BiAg3O3 [#148], at 300 kelvin / ML-DFT-r2SCAN / anharmonic linewidth/frequency (heat-capacity-weighted, %) 7.75
ReO3Br [#13], at 300 kelvin / ML-r2SCAN+rVV10 / anharmonic linewidth/frequency (heat-capacity-weighted, %) 4.98
NbSb2O5Cl [#2], at 300 kelvin / ML-DFT-r2SCAN / anharmonic linewidth/frequency (heat-capacity-weighted, %) 4.87
Ga7Se10 [#155], at 300 kelvin / ML-DFT-r2SCAN / anharmonic linewidth/frequency (heat-capacity-weighted, %) 1.13
Ba3Se2Te [#164], at 300 kelvin / ML-r2SCAN+rVV10 / anharmonic linewidth/frequency (heat-capacity-weighted, %) 0.96
Eu7Br2F12 [P-6], at 300 K / ML-DFT-r2SCAN / anharmonic linewidth/frequency (heat-capacity-weighted, %) 4.75
Tl2MgSnTe4 [#15], at 300 kelvin / ML-DFT-r2SCAN / anharmonic linewidth/frequency (heat-capacity-weighted, %) 6.99
Al5Sb3Se3 [#25], at 300 kelvin / ML-r2SCAN+rVV10 / anharmonic linewidth/frequency (heat-capacity-weighted, %) 0.65
SrCrO4 (strontium chromate(VI)) [#88], at 300 kelvin / ML-DFT-r2SCAN / anharmonic linewidth/frequency (heat-capacity-weighted, %) 3.12
MnIn2O4 [#91], at 300 kelvin / ML-DFT-r2SCAN / anharmonic linewidth/frequency (heat-capacity-weighted, %) 1.86
BeSnP2 [#122], at 300 kelvin / ML-DFT-r2SCAN / anharmonic linewidth/frequency (heat-capacity-weighted, %) 0.32
BiTeO4 [Cc], at 300 K / ML-DFT-r2SCAN / anharmonic linewidth/frequency (heat-capacity-weighted, %) 4.10
Sr2InRuO6 [#14], at 300 kelvin / ML-DFT-r2SCAN / anharmonic linewidth/frequency (heat-capacity-weighted, %) 2.75
Ba4SnS5 [#87], at 300 kelvin / ML-r2SCAN+rVV10 / anharmonic linewidth/frequency (heat-capacity-weighted, %) 6.51
YAuW2O8 [#167], at 300 kelvin / ML-DFT-r2SCAN / anharmonic linewidth/frequency (heat-capacity-weighted, %) 4.47
SrSi2O5 [Cmce], at 300 K / ML-DFT-r2SCAN / anharmonic linewidth/frequency (heat-capacity-weighted, %) 1.61